Estimates for ideal, clean interfaces

{"compound": "VNi3(001)/YbSi2(11-20) junction", "method": "estimated r2SCAN+rVV10", "work of separation [J/m²]": 3.34}
{"compound": "Cu(100)/HfSi2(001) junction", "method": "estimated r2SCAN+rVV10", "work of separation [J/m²]": 2.99}
{"compound": "V3Sn(100)/PrScO3(001) junction", "method": "estimated r2SCAN+rVV10", "remark": "this method failed a lab check: work of separation", "work of separation [J/m²]": 1.95}
{"compound": "TaRu(101)/HgIn(01-12) junction", "method": "estimated r2SCAN+rVV10", "work of separation [J/m²]": 2.48}
{"compound": "CoB(110)/Pd3Te2(010) junction", "method": "estimated r2SCAN+rVV10", "work of separation [J/m²]": 2.75}
{"compound": "SnO(001)/CaMoO4(101) junction", "method": "estimated r2SCAN+rVV10", "work of separation [J/m²]": 0.32}
{"compound": "Pm-3m HfRu(110) on Fm-3m Xe(110)", "method": "estimated r2SCAN+rVV10", "remark": "this method failed a lab check: work of separation", "work of separation [J/m²]": 0.18}
{"compound": "Hf3AlN(010)/NdSe(100) junction", "method": "estimated r2SCAN+rVV10", "work of separation [J/m²]": 2.14}
{"compound": "Ni3N(10-11)/NbSe2(0001) junction", "method": "estimated r2SCAN+rVV10", "work of separation [J/m²]": 2.25}
{"compound": "I4/mmm Pt2Si(101) on Fm-3m Ac(111)", "method": "estimated r2SCAN+rVV10", "work of separation [J/m²]": 3.44}
{"compound": "Rh(001)–NbC(001) interface", "method": "estimated r2SCAN+rVV10", "remark": "this method has passed no lab check, and failed one on pairs that react", "work of separation [J/m²]": 3.87}
{"compound": "Ti2GaN(0001)/ScPt(111) junction", "method": "estimated r2SCAN+rVV10", "work of separation [J/m²]": 3.79}
{"compound": "P63/mmc Ti2GaN(0001) on R-3c Ti2O3(01-12)", "method": "estimated r2SCAN+rVV10", "work of separation [J/m²]": 2.66}
{"compound": "Mg2Si(111)/GaSb(111)B junction", "method": "estimated r2SCAN+rVV10", "work of separation [J/m²]": 1.16}
{"compound": "Cu(001)–OsB2(210) interface", "method": "estimated r2SCAN+rVV10", "remark": "this method has passed no lab check, and failed one on pairs that react", "work of separation [J/m²]": 3.18}
{"compound": "Fm-3m NiSi2(111) on I4/mmm MoSi2(001)", "method": "estimated r2SCAN+rVV10", "work of separation [J/m²]": 2.46}